Surrogate-model predictions

film of NbB2(0001) on Si(110) by ML-r2SCAN+rVV10 (remark: this method failed a lab check: work of separation) => work of separation per unit area 4.26 J/m^2
La(001)–PdSi(011) interface by ML-r2SCAN+rVV10 (remark: this method has passed no lab check, and failed one on pairs that react) => interface separation energy 3.01 J/m^2
film of Nb2B3(010) on TaSe3(001) by ML-r2SCAN+rVV10 => work of separation per unit area 2.4 J/m^2
film of VTc(100) on In(001) by ML-r2SCAN+rVV10 => work of separation per unit area 3.42 J/m^2
film of Ti5Si3(10-10) on Pt2Ge(10-10) by ML-r2SCAN+rVV10 => work of separation per unit area 4.7 J/m^2
film of Ni2Ge(100) on TaSb2(001) by ML-r2SCAN+rVV10 => work of separation per unit area 3.02 J/m^2
Pb(001) on ZrO2(001) (tetragonal zirconia structure) by ML-r2SCAN+rVV10 (remark: this method failed a lab check: a work of adhesion's change between two substrates) => interface separation energy 0.46 J/m^2
P42/mnm MnO2(110) on F-43m NbRuSb(110) by ML-r2SCAN+rVV10 => work of separation per unit area 2.62 J/m^2
P63/mmc WSe2(0001) on P21/c NdS2(100) by ML-r2SCAN+rVV10 => work of separation per unit area 0.37 J/m^2
film of Mo3Ge(110) on SrCN2(11-20) by ML-r2SCAN+rVV10 (remark: this method failed a lab check: work of separation) => work of separation per unit area 1.32 J/m^2
film of BaAgP(0001) on BaF2(111) by ML-r2SCAN+rVV10 => work of separation per unit area 0.46 J/m^2
film of LiPb(01-12) on InGaSb2(112) [zincblende (110)] by ML-r2SCAN+rVV10 (remark: this method failed a lab check: work of separation) => work of separation per unit area 0.76 J/m^2
film of Ir2P(110) on BiNbO4(010) by ML-r2SCAN+rVV10 (remark: this method failed a lab check: work of separation) => work of separation per unit area 0.74 J/m^2
film of ScPt(110) on Ti5Al2C3(0001) by ML-r2SCAN+rVV10 => work of separation per unit area 3.44 J/m^2
film of TiAl(110) on Ag(100) by ML-r2SCAN+rVV10 => work of separation per unit area 2.93 J/m^2
film of Pd(110) on LiC(101) by ML-r2SCAN+rVV10 (remark: this method failed a lab check: work of separation) => work of separation per unit area 1.73 J/m^2